crystal	symmetry	method	inverse volume compressibility [GPa]
Ag4Sn	I4/m	ML-r2SCAN	94
MgO24P6Sn2Ti3	R3	ML-r2SCAN+U	49